Estimates from a network trained on simulations for materials that may not exist

Within ML-r2SCAN, the calcium zinc phosphide Ca2ZnP2 (#36) is found to have an εs of 16.2.

Within ML-r2SCAN, the NbC/GaSb(110) contact is found to have an energy per unit interface area of 1.00 J/m².

Within ML-r2SCAN, the YSb/ZnO(0001) contact is found to have an energy per unit interface area of -2.42 J/m².

an amorphous SiO2/HfO2 gate stack with 75% Th–25% Te oxide dipole layer was studied in ML-r2SCAN (remark: a learned potential made the glass; this method failed a lab check; the HfO2 is largely crystalline), where its threshold voltage shift equals -0.497 V.

Within ML-r2SCAN, ordered K0.25Rb0.75Na2SbF6 (#15) is found to have an εs of 7.7.

Within ML-HSE06 with spin–orbit coupling, the interface of Si1−xGex (x = 0.78125) with Zn0.125Cd0.25Mg0.625S, (001) orientation, at the in-plane lattice constant of Ge (remark: this method failed a lab check) is found to have a ΔEc (Zn0.125Cd0.25Mg0.625S relative to Si0.21875Ge0.78125) of 0.04 eV.

Within ML-r²SCAN+rVV10, (NH4)2PtF6 (211) (#225) is found to have an E_surf of 0.41 J/m².

Mg2Hg (P4/nmm) was studied in ML-r2SCAN, where its plasma frequency equals 7.31 eV.

Within ML-r2SCAN, the (001) surface of VMo4GeB2 (I4/mcm) is found to have a work function of 4.54 eV.

Within ML-r2SCAN, LaScTa2W6C10 (Pmm2) is found to have a compression modulus of 295 GPa.

Within ML-HSE06 with spin–orbit coupling, the interface of Sn with Si1−xGex (x = 0.21875), (001) orientation, at the in-plane lattice constant of Ge (remark: this method failed a lab check) is found to have a ΔEv (Sn relative to Si0.78125Ge0.21875) of 0.56 eV.

Within ML-r2SCAN, the HfO2/Ir3Sr interface (remark: a learned potential made the glass) is found to have an unrelaxed work of separation of 2.33 J/m².

Within ML-r²SCAN+rVV10 with HSE06 band edges, monolayer Bi2Te3 on Pd(111) (remark: this method failed a lab check) is found to have an electron injection barrier of -0.41 eV.

Within an ML model of a learned potential, amorphous Se59Si17S24 is found to have a ρ of 3.05 g/cm^3.

La migration by the interstitial mechanism in LaSc3O6 (P21212) (charge: 3, path: the easiest) was studied in ML-HSE06 on a learned potential's paths, where its migration barrier equals 1.36 eV.

Within ML-vdW-DF3-opt2, intermetallic V6Co3Ni8Pd4 (#35) is found to have a predicted Eg of 0.00 eV.